Estimated by a model fitted to DFT

We ran ML-r²SCAN+rVV10 on P63/mmc TaS2(0001) on Fd-3m LuRh2(111) and found that its ideal work of separation is 2.54 J/m2.
We ran ML-r²SCAN+rVV10 on I4/mcm Nb5Si3(110) on Fm-3m Ca(111) and found that its ideal work of separation is 2.27 J/m2.
We ran ML-r²SCAN+rVV10 on Al3Sc(111) on Ta2B(101) (CuAl2 structure) (remark: this method has passed no lab check, and failed one on pairs that react) and found that its ideal work of separation is 3.73 J/m2.
We ran ML-r²SCAN+rVV10 on the Fm-3m Pt(100)/Pnma Ir₂Si(100) interface and found that its ideal work of separation is 4.47 J/m2.
When Ca(001) on Mo₂C(110) is calculated with ML-r²SCAN+rVV10 (remark: this method has passed no lab check, and failed one on pairs that react), the ideal work of separation is 2.46 J/m2.
We ran ML-r²SCAN+rVV10 on the Pnnm CaCl₂(010)/Cmcm BaPdS₂(110) interface and found that its ideal work of separation is 0.5 J/m2.
We ran ML-r²SCAN+rVV10 on the C2/c V₂Se₉(110)/I4/mmm SnF₄(001) interface and found that its ideal work of separation is 0.2 J/m2.
When the C2/m Ni₃Sn₄(100)/P6₃/mmc Pt₂Si₃(0001) interface is calculated with ML-r²SCAN+rVV10, the ideal work of separation is 2.78 J/m2.
When P-6m2 TaN(10-11) on Fm-3m PbS(100) is calculated with ML-r²SCAN+rVV10 (remark: this method failed a lab check: work of separation), the ideal work of separation is 2.81 J/m2.
We ran ML-r²SCAN+rVV10 on Pm-3m CoGa(110) on P-6m2 MoP(10-10) and found that its ideal work of separation is 2.68 J/m2.
We ran ML-r²SCAN+rVV10 on the Pm-3m TbHg(110)/Pnma Ca₂Si(011) interface (remark: this method failed a lab check: work of separation) and found that its ideal work of separation is 1.5 J/m2.
When Fm-3m VN(100) on Fm-3m CdO(100) is calculated with ML-r²SCAN+rVV10 (remark: this method failed a lab check: work of separation), the ideal work of separation is 1.45 J/m2.
We ran ML-r²SCAN+rVV10 on Fm-3m ThN(100) on P21/c NdSe2(100) (remark: this method failed a lab check: work of separation) and found that its ideal work of separation is 1.51 J/m2.
We ran ML-r²SCAN+rVV10 on the Fd-3m YIr₂(100)/P6₃/mmc MnAs(10-10) interface and found that its ideal work of separation is 2.82 J/m2.
We ran ML-r²SCAN+rVV10 on the I4/mmm Y₂BiO₂(103)/Amm2 BaTiO₃(010) interface (remark: this method failed a lab check: work of separation) and found that its ideal work of separation is 1.36 J/m2.
We ran ML-r²SCAN+rVV10 on the P-3m1 AgScSe₂(10-10)/Fm-3m BaF₂(111) interface and found that its ideal work of separation is 0.83 J/m2.
We ran ML-r²SCAN+rVV10 on the I4/mcm CuAl₂(101)/C2/m TaSb₂(20-1) interface and found that its ideal work of separation is 1.57 J/m2.
When the Pnma YF₃(010)/C2/m BaBiO₃(10-1) interface is calculated with ML-r²SCAN+rVV10, the ideal work of separation is 0.96 J/m2.
When P63/mmc AlTi4N3(0001) on Im-3m Nb(111) is calculated with ML-r²SCAN+rVV10, the ideal work of separation is 4.01 J/m2.
When P6/mmm BaAg5(11-21) on Fm-3m Cs2SnCl6(100) is calculated with ML-r²SCAN+rVV10 (remark: this method failed a lab check: work of separation), the ideal work of separation is 0.61 J/m2.
When I4/mmm In(110) on P-3m1 Sc2C(01-11) is calculated with ML-r²SCAN+rVV10, the ideal work of separation is 1.88 J/m2.
When Ni(111) on OsB2(210) (ruthenium diboride structure) is calculated with ML-r²SCAN+rVV10 (remark: this method has passed no lab check, and failed one on pairs that react), the ideal work of separation is 3.77 J/m2.
We ran ML-r²SCAN+rVV10 on the Pm-3m BaZrO₃(110)/Fd-3m Y₂Ti₂O₇(110) interface and found that its ideal work of separation is 1.51 J/m2.
When the R-3m Y₂C(0001)/P2₁/c Co₂Al₉(001) interface is calculated with ML-r²SCAN+rVV10, the ideal work of separation is 2.64 J/m2.
When the Pm-3m LaPd₃(111)/P6₃/mmc Cr₂AlC(0001) interface is calculated with ML-r²SCAN+rVV10, the ideal work of separation is 3.22 J/m2.
When the I4/mcm Zr₂Si(211)/Im-3m V(100) interface is calculated with ML-r²SCAN+rVV10, the ideal work of separation is 3.83 J/m2.
When Pnma ZrGe(001) on P63mc CdS(10-10) is calculated with ML-r²SCAN+rVV10 (remark: this method failed a lab check: work of separation), the ideal work of separation is 1.1 J/m2.
We ran ML-r²SCAN+rVV10 on the I4/mcm Nb₅Ge₃(110)/Fd-3m YNi₂(111) interface and found that its ideal work of separation is 3.26 J/m2.
We ran ML-r²SCAN+rVV10 on the P6/mmm HfB₂(0001)/I4/mmm La₂BiO₂(103) interface and found that its ideal work of separation is 2.48 J/m2.
We ran ML-r²SCAN+rVV10 on the Pm-3m K₃OI(110)/P-4m2 InGaAs₂(100) [zincblende (110)] interface and found that its ideal work of separation is 0.33 J/m2.
When the P4₂/mnm MoO₂(100)/Fd-3m LaNi₂(100) interface is calculated with ML-r²SCAN+rVV10, the ideal work of separation is 2.8 J/m2.
We ran ML-r²SCAN+rVV10 on the Fm-3m NdSe(100)/I4₁/amd WB(001) interface and found that its ideal work of separation is 2.15 J/m2.